Estimates from a network trained on simulations (not calculations).

A substitutional vanadium impurity at the Hf site in Hf3O3N2 (Cmcm) was studied in an ML model of the study of a defect (r2SCAN, against HSE06's band edges) (remark: further charges may be stable), where its ΔE_f of the defect at midgap under optimal growth conditions for its formation equals 2.36 eV.
The Te(Tl) defect in Tl3BTe3 (P2_1/m) (in the growth that favours it most) was studied in ML-r2SCAN+rVV10 with HSE06 band edges (remark: further charges may be stable), where its formation energy with the Fermi level at midgap equals 1.23 eV.
Within an ML model of the study of a defect (r2SCAN, against HSE06's band edges), the Hf(Ta) defect in Cu3TaSe2S2 (Pmn2_1) (remark: further charges may be stable) is found to have a ΔE_f of the defect at midgap under optimal growth conditions for its formation of 0.24 eV.
The F(O) defect in PtW2O8 (P2_13) (in the growth that favours it most) was studied in ML-r2SCAN with HSE06 band edges (remark: further charges may be stable), where its formation energy with the Fermi level at midgap equals 0.41 eV.
The F(Se) defect in Cd4Se3S (Pmn2_1) was studied in an ML model of the study of a defect (r2SCAN+rVV10, against HSE06's band edges) (remark: further charges may be stable), where its ΔE_f of the defect at midgap under optimal growth conditions for its formation equals 0.66 eV.
The W(Ge) defect in Ge3WN6 (P-6m2) (in the growth that favours it most) was studied in ML-r2SCAN with HSE06 band edges (remark: further charges may be stable), where its formation energy with the Fermi level at midgap equals 1.53 eV.
The Ga(Ge) defect in Fe3Ge2O8 (C2/m) (in the growth that favours it most) was studied in ML-r2SCAN with HSE06 band edges (remark: further charges may be stable), where its formation energy with the Fermi level at midgap equals 0.33 eV.
Within ML-r2SCAN+rVV10 with HSE06 band edges, the Er(Cd) defect in Na2CdSnS4 (Pc) (in the growth that favours it most) (remark: further charges may be stable) is found to have a formation energy with the Fermi level at midgap of 0.82 eV.
The Si(As) defect in NbO(AsO4) (P4/n) (in the growth that favours it most) was studied in ML-r2SCAN with HSE06 band edges (remark: further charges may be stable), where its formation energy with the Fermi level at midgap equals 0.71 eV.
Within ML-r2SCAN+rVV10 with HSE06 band edges, Ag vacancy in PaAg6RuCl14 (Cc) (in the growth that favours it most) (remark: further charges may be stable) is found to have a formation energy with the Fermi level at midgap of 0.18 eV.
The Al(i) defect in AgAlO2 (R-3m) (in the growth that favours it most) was studied in ML-r2SCAN with HSE06 band edges (remark: further charges may be stable), where its formation energy with the Fermi level at midgap equals 7.58 eV.
Within ML-r2SCAN with HSE06 band edges, interstitial H in TlAl3O6 (P-1) (in the growth that favours it most) (remark: further charges may be stable) is found to have a formation energy with the Fermi level at midgap of 0.25 eV.
The Br(S) defect in BiAl2S4 (P4/nnc) (in the growth that favours it most) was studied in ML-r2SCAN with HSE06 band edges (remark: further charges may be stable), where its formation energy with the Fermi level at midgap equals 0.75 eV.
Within an ML model of the study of a defect (r2SCAN+rVV10, against HSE06's band edges), the Sb(Te) defect in In2TeSe4 (I4/m) (remark: further charges may be stable) is found to have a ΔE_f of the defect at midgap under optimal growth conditions for its formation of 0.85 eV.
The Ga(Ge) defect in GeSi (F-43m) (in the growth that favours it most) was studied in ML-r2SCAN with HSE06 band edges (remark: further charges may be stable), where its formation energy with the Fermi level at midgap equals 0.07 eV.
The S(Zn) defect in La2ZnNiS6 (Aem2) (in the growth that favours it most) was studied in ML-r2SCAN+rVV10 with HSE06 band edges (remark: further charges may be stable), where its formation energy with the Fermi level at midgap equals 1.21 eV.
The Zn(In) defect in InSbS4 (I-4) (in the growth that favours it most) was studied in ML-r2SCAN with HSE06 band edges (remark: further charges may be stable), where its formation energy with the Fermi level at midgap equals 0.61 eV.
Within ML-r2SCAN+rVV10 with HSE06 band edges, interstitial Sb in K2PrSbS4 (P2/c) (in the growth that favours it most) (remark: further charges may be stable) is found to have a formation energy with the Fermi level at midgap of 1.79 eV.
Within an ML model of the study of a defect (r2SCAN+rVV10, against HSE06's band edges), the F(i) defect in BiCu2AlS4 (I-42m) (remark: further charges may be stable) is found to have a ΔE_f of the defect at midgap under optimal growth conditions for its formation of 1.13 eV.
The H(i) defect in double perovskite Ba2InNbO6 (in the growth that favours it most) was studied in ML-r2SCAN with HSE06 band edges (remark: further charges may be stable), where its formation energy with the Fermi level at midgap equals 1.07 eV.
Within an ML model of the study of a defect (r2SCAN+rVV10, against HSE06's band edges), the H(i) defect in InGa3Sb4 (P-43m) (remark: further charges may be stable) is found to have a ΔE_f of the defect at midgap under optimal growth conditions for its formation of 1.94 eV.
The Pd(Fe) defect in Tm3Fe5O12 (Pmna) (in the growth that favours it most) was studied in ML-r2SCAN with HSE06 band edges (remark: further charges may be stable), where its formation energy with the Fermi level at midgap equals 1.05 eV.
Within ML-r2SCAN with HSE06 band edges, the Tm(La) defect in La2O3 (Ia-3) (in the growth that favours it most) (remark: further charges may be stable) is found to have a formation energy with the Fermi level at midgap of 0.41 eV.
Within ML-r2SCAN+rVV10 with HSE06 band edges, the Sb(Be) defect in Be5Hg2Sb3Ir3Se10 (C2) (in the growth that favours it most) (remark: further charges may be stable) is found to have a formation energy with the Fermi level at midgap of 1.83 eV.
The La(Sr) defect in cubic antiperovskite Sr3BiN (in the growth that favours it most) was studied in ML-r2SCAN+rVV10 with HSE06 band edges (remark: further charges may be stable), where its formation energy with the Fermi level at midgap equals -0.39 eV.
Sb on In's site in InAl4BiSb4 (P3m1) (in the growth that favours it most) was studied in ML-r2SCAN with HSE06 band edges (remark: further charges may be stable), where its formation energy with the Fermi level at midgap equals 1.47 eV.
Within ML-r2SCAN+rVV10 with HSE06 band edges, the Sb(Sn) defect in Cd2SnSiAs4 (I-4) (in the growth that favours it most) (remark: further charges may be stable) is found to have a formation energy with the Fermi level at midgap of 0.51 eV.
Within ML-r2SCAN with HSE06 band edges, the Zn(Ca) defect in CaSnO3 (Pnma) (in the growth that favours it most) (remark: further charges may be stable) is found to have a formation energy with the Fermi level at midgap of 0.79 eV.
Mn on Ge's site in BaGeSiS4 (P21/m) (in the growth that favours it most) was studied in ML-r2SCAN+rVV10 with HSE06 band edges (remark: further charges may be stable), where its formation energy with the Fermi level at midgap equals 0.53 eV.
Within ML-r2SCAN with HSE06 band edges, a Tb-on-In substitution in InTaO4 (P2/c) (in the growth that favours it most) (remark: further charges may be stable) is found to have a formation energy with the Fermi level at midgap of 0.26 eV.
Within ML-r2SCAN with HSE06 band edges, the Cu(Ti) defect in Cu2HgTiS4 (I-42m) (in the growth that favours it most) (remark: further charges may be stable) is found to have a formation energy with the Fermi level at midgap of 0.87 eV.
Within ML-r2SCAN with HSE06 band edges, the Sb(i) defect in AuSbO4 (C2/c) (in the growth that favours it most) (remark: further charges may be stable) is found to have a formation energy with the Fermi level at midgap of 3.25 eV.